## Na₆SrBr₈ (sodium strontium bromide) (Fm-3m, no. 225)
ML-DFT-HSE06 results
predicted minimum direct band gap with spin-orbit coupling: 5.41 eV

## Sr₄Fe₆O₁₂S (I-43m, no. 217)
ML-DFT-r2SCAN results
Eg (r2SCAN, no SOC): 2.00 eV